Q: What does ML-HSE give for BaCs₂SiS₄ (I4̄2m, #121) (remark: without LO-TO splitting)?
A: The highest optical phonon frequency at Γ is 504 cm^-1.

Task: estimate the ML-r²SCAN+rVV10 result for PTeS3 (P21/m) (remark: without LO-TO splitting).
Answer: highest optical phonon frequency at Γ 557 cm^-1

Task: estimate the ML-r²SCAN+rVV10 result for In4LiCe3Se8 (R-3m) (remark: without LO-TO splitting).
Answer: highest optical phonon frequency at Γ 194 cm^-1

Task: estimate the ML-r²SCAN result for Cu₃NiPt₉Se₃ (P6̄m2, #187) (remark: without LO-TO splitting).
Answer: highest optical phonon frequency at Γ 256 cm^-1

Q: What does ML-r²SCAN give for ScAgGe (F4̄3m, #216) (remark: without LO-TO splitting)?
A: The highest optical phonon frequency at Γ is 222 cm^-1.

Q: What does ML-r²SCAN+rVV10 give for TlLuMnSe₃ (Cmcm, #63) (remark: without LO-TO splitting)?
A: The highest optical phonon frequency at Γ is 244 cm^-1.

Q: What does ML-r²SCAN0 give for Cd₂AgF₅ (C2/c, #15) (remark: without LO-TO splitting)?
A: The highest optical phonon frequency at Γ is 445 cm^-1.

Q: What does ML-r²SCAN+U give for PaMnCl₂F₄ (R3̄, #148) (remark: without LO-TO splitting)?
A: The highest optical phonon frequency at Γ is 464 cm^-1.

Task: estimate the ML-r²SCAN result for MgCrO4 (Pnma) (remark: without LO-TO splitting).
Answer: highest optical phonon frequency at Γ 1035 cm^-1

Q: What does ML-r²SCAN give for AgSb₂RuO₆ (R3, #146) (remark: without LO-TO splitting)?
A: The highest optical phonon frequency at Γ is 633 cm^-1.

Q: What does ML-r²SCAN+rVV10 give for KRbSn₇Br₂F₁₄ (C2/m, #12) (remark: without LO-TO splitting)?
A: The highest optical phonon frequency at Γ is 502 cm^-1.

Q: What does ML-r²SCAN+U give for Ti₂(SeO₄)₃ (P1̄, #2) (remark: without LO-TO splitting)?
A: The highest optical phonon frequency at Γ is 1004 cm^-1.